Surrogate-model predictions

4H-SiC, As_C-V_C pair carrying total charge +2 / ML-estimated HSE06 / long-range migration barrier 5.5 eV